Approximate values: calculated results with some random noise added.

The Gibbs energy of GB segregation for W in the Ni matrix (T = 700 K), according to approximate r2SCAN, is -0.22 eV.
Modelling Pd in hcp Co at 800 K with approximate r2SCAN, one finds that the Gibbs energy of GB segregation is about -0.1 eV.
Entry for Re in the Pd matrix (T = 450 K): approximate r2SCAN Gibbs energy of GB segregation = -0.62 eV.
For the Gibbs energy of GB segregation of Si in the Ru matrix (T = 400 K), approximate r2SCAN yields about -0.70 eV.
Going by approximate r2SCAN, the Gibbs energy of GB segregation for Cl in Ag at 900 K should be -0.65 eV.
Q: What is the approximate r2SCAN Gibbs energy of GB segregation for Sb in the Ta matrix (T = 750 K)? A: -0.63 eV.
We report the approximate r2SCAN Gibbs energy of GB segregation for W in the Mo matrix (T = 900 K) as about -0.2 eV.
If you need the Gibbs energy of GB segregation for C in Rh at 550 K, approximate r2SCAN gives -0.5 eV.
